The numbers that follow are not calculations or measurements: all are machine-learned estimates of what the specified method would give. Some random noise has been added.

For the defect binding energy (pair and separate parts all uncharged, positive means bound) for the nearest-neighbour configuration of a single Se atom replacing Ge and one Li atom in place of a host Si atom in SiGe, ordered as zinc blende (the real alloy is random), the surrogate HSE06 value is about 2.8 eV.
For a system consisting of O at an interstitial site trapped by a monovacancy with two Bi substituted in its first shell in germanium, the surrogate HSE06 trapping energy (energy released when the neutral cluster binds one more neutral interstitial) is about 1.7 eV.
The neutral-state binding energy obtained with surrogate HSE06 for the nearest-neighbour configuration of one Hf atom in an interstitial position and the Nb interstitial in silicon is 1.40 eV.
System: an interstitial Co atom in the first coordination shell of the H-on-Si substitution in Si; functional: surrogate HSE06; neutral-pair binding energy (positive when the pair is more stable than its separate neutral parts): 3.16 eV.
We consider a single F interstitial bound to a dopant-vacancy complex of composition Te3V in Ge, for which the surrogate HSE06 trap binding energy (last interstitial only, all species neutral, positive if trapped) is about 1.59 eV.
Surrogate HSE06 complex binding energy (sum of the two neutral formation energies minus that of the neutral pair) for the 1NN complex of substitutional Ti on the Si site with one Mn atom in an interstitial position in silicon: 1.66 eV.
Q: What is the surrogate HSE06 defect binding energy (pair and separate parts all uncharged, positive means bound) for an extra Nb atom between lattice sites and one Au atom in place of a host Ge atom on neighbouring sites in germanium? A: 2.07 eV.
Surrogate HSE06 neutral binding energy (referenced to the two isolated neutral defects, positive if pairing is favoured) for an interstitial Cr atom paired with a single Ru interstitial at nearest-neighbour distance in SiGe, ordered as zinc blende (the real alloy is random): 1.1 eV.
System: an extra F atom between lattice sites directly beside one F atom in an interstitial position in Si; functional: surrogate HSE06; pair stabilization energy (energy saved by combining two neutral defects into a neutral complex): 1.2 eV.
Modelling a defect pair in SiGe (F-43m) with the Cr-on-Si substitution next to Zn substituting for Si with surrogate HSE06, one finds that the neutral complex binding energy is about 0.9 eV.
